Q: What does ML-DFT-r2SCAN give for BaGa$_{4}$Ge$_{3}$ (space group P4/mmm)?
A: The Drude plasma energy ħΩ_p is 5.2 eV.